Neural-network predictions for materials that may not exist (not simulated directly):

Crystal, Functional, Remark, Schottky barrier Φ_n [eV]
W2B on AlP(110), ML-r²SCAN with HSE06 band edges, this method failed a lab check, 0.56
ScB2/6H-SiC(000-1) Schottky contact, ML-r²SCAN with HSE06 band edges, this method failed a lab check, 0.52
TiSb2 on Ge(111), ML-r²SCAN with HSE06 band edges, this method failed a lab check, 0.58
TiPdGe/SiGe(110) Schottky contact, ML-r²SCAN with HSE06 band edges, this method failed a lab check, 0.63
CuZn/6H-SiC(000-1) Schottky contact, ML-r²SCAN with HSE06 band edges, this method failed a lab check, 2.32
VPt2/GaAs(001) Schottky contact, ML-r²SCAN with HSE06 band edges, this method failed a lab check, 0.67
ScPt3/GaN(0001) Schottky contact, ML-r²SCAN with HSE06 band edges, this method failed a lab check, 1.52
Pd3Sn on InGaAs2(001), ML-r²SCAN with HSE06 band edges, this method failed a lab check, 0.03